Q: What does ML-r²SCAN+U give for the (100) facet of VNb2O4 in C2/c (from the bulk band edges)?
A: The ionization energy is 3.64 eV.